Crystal	Symmetry	System	Theory	Remark	Result
orthorhombic barium dititanate(010) surface	Cmcm, no. 63	-	ML-r2SCAN	-	IP 5.86 eV
hexagonal C3O3N	P6_3/m, no. 176	-	ML-r²SCAN, quasi-harmonic to first order	-	direction-averaged linear expansion coefficient αL(300 K) computed with the r2SCAN functional 22.6 ppm/K
triclinic Pr4ZnNi5Ir	P1, no. 1	-	ML-r2SCAN	without LO-TO splitting	maximum zone-center phonon frequency (no LO-TO splitting) 234 1/cm
Nb	Im-3m	dilute Cr solute	ML-r2SCAN	-	solution energy relative to the elemental solute 0.41 eV
orthorhombic Ca6IrAu2	Fmmm, no. 69	-	ML-r2SCAN	-	B0 35.4 GPa
a-HfO2 with a crystalline W3HfC4 metal gate	-	-	ML-r2SCAN	a learned potential made the glass; this method failed a lab check	effective workfunction Φ_eff 4.04 eV
monoclinic calcium hexaaluminate	C2/m, no. 12	-	ML-HSE06	-	estimated Eg 6.23 eV
Pm-3m ScAl3(100) on P21/m V2O5(001)	-	-	ML-r²SCAN+rVV10 with HSE06 band edges	this method failed a lab check	electron Schottky barrier 0.20 eV
monoclinic BiAl2BO6	C2/c, no. 15	-	ML-r2SCAN	-	modulus of rigidity 61 GPa
monoclinic CuSeS3	C2, no. 5	-	ML-r²SCAN+rVV10	-	formation enthalpy 0.00 eV atom⁻¹
trigonal V13Sb3P3C3N(01-11) surface	P3m1, no. 156	-	ML-PBEsol	-	surface energy γ 1.69 J m⁻²
monoclinic Sm5Ir2(001) surface	C2/c, no. 15	-	ML-r2SCAN	-	surface energy γ 1.06 J m⁻²
hexagonal Be2Al5Cu13Si2B2(10-11) surface	P-6m2, no. 187	-	ML-r2SCAN	-	surface energy γ 1.32 J m⁻²
monoclinic BaFe2AsN2	P2_1/m, no. 11	-	ML-r²SCAN, from the Fermi surface	-	⟨ħω_p⟩ 1.35 eV
Bi impurity in Mo at T = 550 K	-	-	ML-r2SCAN	-	grain boundary segregation free energy -1.65 eV
rhombohedral Cs2CuNbS4	R-3m, no. 166	-	ML-r²SCAN+rVV10 and HSE06	-	total (electronic + ionic) dielectric constant 6.34
orthorhombic beryllium silicon nitride(100) surface	Pna2_1, no. 33	-	an ML model of the study of adsorption in HSE06+D4 (starting from r²SCAN+rVV10's structures)	-	HSE06-D4 adsorption energy of CO -1.26 eV
cubic Pb2Zr2O7(331) surface	Fd-3m, no. 227	-	ML-r2SCAN	-	surface energy γ 0.72 J m⁻²
amorphous Si54Al40Ti6 oxide	-	-	an ML model of a learned potential	-	specific mass 2.42 g cm⁻³
amorphous Zr–Si–Hf–Ti–O (22.33 at.% Zr, 6.33 at.% Si, 4 at.% Hf, 0.67 at.% Ti and 66.67 at.% O)	-	-	ML-r²SCAN+rVV10	a learned potential made the glass	gravimetric density 5.35 g cm⁻³
trigonal CaO2H2(0001)/orthorhombic Ag2O3(010)	-	-	ML-r²SCAN+rVV10	this method failed a lab check	work per unit area to separate the interface into two free surfaces 1.00 J m⁻²
Ge/AlAs0.75Sb0.25 on Si(110)	-	-	ML-HSE06 with spin–orbit coupling	this method failed a lab check	ΔEv (Ge relative to AlAs0.75Sb0.25) 0.76 eV
In on AlAs(110)	-	-	ML-r2SCAN	-	specific interfacial energy 0.49 J m⁻²
YLuO3/KNbO3 heterojunction (substrate: KNbO3(001))	-	-	an ML model of a dielectric-dependent hybrid with spin–orbit coupling	this method failed a lab check	ΔEc (KNbO3 relative to YLuO3) -3.70 eV
RbZn3Bi4AsO12	P21	-	ML-r2SCAN	-	electronic part of the relative permittivity (εel) 4.46
Zn3BeTe4	P-4m2	-	ML-r²SCAN and r²SCAN+rVV10	-	total (electronic + ionic) dielectric constant 9.8
monoclinic Na3V(BO3)(PO4)	P2_1/m, no. 11	-	ML-HSE06	-	estimated Eg 3.34 eV
orthorhombic CaPt4Si2	Pnma, no. 62	-	ML-r²SCAN, quasi-harmonic to first order	-	direction-averaged linear expansion coefficient αL(300 K) computed with the r2SCAN functional 10.9 ppm/K
amorphous Si–K–O–N (22.6 at.% Si, 22.6 at.% K, 51.5 at.% O and 3.3 at.% N)	-	-	ML-r2SCAN	a learned potential made the glass	static relative permittivity 6.74
Bi3AlSi6O18	P3	-	ML-r2SCAN	-	total (electronic + ionic) dielectric constant 9.8
monoclinic Ni2Ag2RhW2O8	C2/m, no. 12	calculated at 300 K	ML-r²SCAN+U	-	isotopically pure κph 8.4 W/m-K
orthorhombic silver thioarsenate	Pmn2_1, no. 31	S-site C	ML-HSE06	further charges may be stable	(0/-1) defect level above the top of the valence band 1.10 eV